These calculated values have been blurred a little, so none is exact

approximate HSE06 predicts that the Ga_As-Li_i pair in zinc-blende GaAs (F-43m) has an energy released by the reaction Ga_As(-2) + Li_i(+1) → Ga_As–Li_i(-1) of 0.76 eV.